Neural-network predictions for real and hypothetical materials.

1. LaMnNiAsC [No. 174]: ML-DFT-r2SCAN Drude plasma energy ħΩ_p 1.96 eV
2. Sm2Y4Ga3 [No. 64]: ML-DFT-r2SCAN ħω_p (r²SCAN) 1.62 eV
3. NdCuAl [No. 189]: ML-DFT-r2SCAN Drude plasma energy ħΩ_p 3.13 eV
4. Ca3Pt6SiB2 [P-4m2]: ML-DFT-r2SCAN Drude plasma energy ħΩ_p 3.60 eV
5. Mn3Te2Se2 [No. 51]: ML-DFT-r2SCAN Drude plasma energy ħΩ_p 2.27 eV
6. Sr2PdIr3Si4 [No. 115]: ML-DFT-r2SCAN Drude plasma energy ħΩ_p 4.00 eV
7. CaY2ZnAu2Al3 [No. 38]: ML-DFT-r2SCAN Drude plasma energy ħΩ_p 3.74 eV
8. YVSi [No. 62]: ML-DFT-r2SCAN Drude plasma energy ħΩ_p 1.38 eV
9. Sc2NiIn8 [No. 123]: ML-DFT-r2SCAN Drude plasma energy ħΩ_p 4.68 eV
10. BaCaGaSn2Au3 [No. 107]: ML-DFT-r2SCAN Drude plasma energy ħΩ_p 4.44 eV
11. Cu2NiWS6 [Fm-3m]: ML-r2SCAN+rVV10 Drude plasma energy ħΩ_p 1.53 eV
12. YPt2Ge2 [No. 139]: ML-DFT-r2SCAN Drude plasma energy ħΩ_p 5.27 eV
13. Cu2Au3Al [No. 65]: ML-DFT-r2SCAN Drude plasma energy ħΩ_p 7.73 eV
14. Sr3Au3Hf [No. 12]: ML-DFT-r2SCAN Drude plasma energy ħΩ_p 2.22 eV
15. YMg4Mn2Ga8Ir8 [P-4m2]: ML-DFT-r2SCAN Drude plasma energy ħΩ_p 2.53 eV
16. Sr3CaHfCu2 [No. 12]: ML-DFT-r2SCAN Drude plasma energy ħΩ_p 2.06 eV
17. Hf4Se [No. 13]: ML-DFT-r2SCAN Drude plasma energy ħΩ_p 2.31 eV
18. ScAgGe [Pnma]: ML-DFT-r2SCAN Drude plasma energy ħΩ_p 1.24 eV
19. MgTa2In3Rh10 [C2/m]: ML-DFT-r2SCAN Drude plasma energy ħΩ_p 2.75 eV
20. Nb3V3Rh2 [No. 148]: ML-DFT-r2SCAN Drude plasma energy ħΩ_p 3.45 eV
21. Y3Sc3Ga8Ni8 [Immm]: ML-DFT-r2SCAN Drude plasma energy ħΩ_p 2.96 eV
22. Zr3CoZn [No. 12]: ML-DFT-r2SCAN Drude plasma energy ħΩ_p 2.31 eV
23. InTa2V2Se8 [Imm2]: ML-r2SCAN+rVV10 Drude plasma energy ħΩ_p 0.62 eV
24. Dy2Ga5B4 [No. 12]: ML-DFT-r2SCAN Drude plasma energy ħΩ_p 4.03 eV
25. SnBi2 [No. 139]: ML-r2SCAN+rVV10 Drude plasma energy ħΩ_p 8.93 eV
26. VHfMnAl [F-43m]: ML-DFT-r2SCAN Drude plasma energy ħΩ_p 2.43 eV
27. Sr2RhAg3Cu4 [No. 115]: ML-DFT-r2SCAN Drude plasma energy ħΩ_p 3.90 eV
28. PbLa2Mn3O9 [No. 165]: ML-r2SCAN+U Drude plasma energy ħΩ_p 2.56 eV
29. Sr3Ag2In9 [No. 71]: ML-DFT-r2SCAN Drude plasma energy ħΩ_p 3.73 eV
30. ZrSc3Si5Bi4 [R3]: ML-r2SCAN+rVV10 Drude plasma energy ħΩ_p 3.61 eV
31. ScCu3Al2 [P4/mmm]: ML-DFT-r2SCAN Drude plasma energy ħΩ_p 5.68 eV
32. Y2FePdAl4 [Cmm2]: ML-DFT-r2SCAN Drude plasma energy ħΩ_p 2.80 eV